ML estimates for materials that may not exist (not calculations)

Task: estimate the ML-r²SCAN+rVV10 result for ordered K0.5Na0.5AgCl2 (I222, #23).
Answer: hole mass 0.73 m_e

Task: estimate the ML-r²SCAN+rVV10 with HSE06 band edges result for Pm-3m LuMg (110) deposited on R-3m RbLuSe2 (0001) (remark: this method failed a lab check).
Answer: electron barrier 2.73 eV

Task: estimate the ML-DFT-HSE06 result for non-crystalline Se43Te22Ge16Ga11Al8 (remark: a learned potential made the glass).
Answer: estimated gap without tail states 1.86 eV

Task: estimate the ML-r²SCAN+rVV10 with HSE06 band edges result for a P42/nmc Zn3P2 (100)/R-3c Al2O3 (01-12) stack, lattice match 2.
Answer: valence offset (film less substrate) 4.11 eV